Estimates, from a fitted model

# ML-estimated fundamental gap [electron-volts]; ML-estimated formation enthalpy [eV per atom]; ML-estimated bulk modulus [GPa]
Ti0.1Pd0.9I2O6: 1.54 -0.46 30.5
Li2VO2(AsO4): 3.11 -2.13 55
Al0.34Fe0.2Ga1.32In0.14O3: 3.53 -2.34 193
FeGa2.87Al0.13: 0.41 -0.21 99
La3P2Se4: 1.12 -1.79 66
In2Sn2Te4Se: 0.61 -0.38 32.1
BaSnP1.8As0.2O8: 4.92 -2.63 58
Ga0.05In0.95As: 0.45 -0.29 59
Sr3Cd5Sn3Al4S20: 2.79 -1.18 38.1
Be0.2Mg0.8Te: 3.39 -0.92 42.7
RbSc(CuS2)2 (space group Ama2, no. 40): 1.45 -1.14 40.7
K6MgZn12S16: 3.57 -1.20 41.9
Ir0.9Sb0.756Ge0.084Se: 0.99 -0.53 149
Na2Nd2As2Se9: 1.66 -1.05 31.5
ZnIn2Ag2P2O10: 3.25 -1.92 109
K2Pd0.8Pt0.2C2: 2.27 -0.06 33.5
ClS1.71Se0.25: 2.48 -0.18 9.7
PbS0.97O0.03: 0.45 -0.51 53
Ga0.26In0.74As0.81P0.19: 0.83 -0.33 64
BaSi3RuO9: 2.49 -2.81 88
Tl2SCl6: 2.61 -0.68 20.2
Li1.4Ag0.6GeS3: 2.74 -0.81 42.5
Al0.83Y0.17N (space group P63mc, no. 186): 4.68 -1.63 172
Cu0.05Ag1.75Se: 0.53 -0.13 60
KEr0.01Sm0.99GeSe4: 2.20 -1.30 23.7
CuSiGe2Te5: 0.77 -0.15 31.0
GaAs0.98P0.02: 1.43 -0.41 74
Cd0.95Fe0.05O: 2.43 -1.33 147
CsZn2BS3Cl2: 4.99 -1.27 19.1
K2PdBr1.85Cl2.15: 1.74 -1.53 13.9
Cs4Pb0.9Ca0.1O3: 2.38 -1.40 21.4
Cu0.8Zn0.2O: 1.67 -0.94 116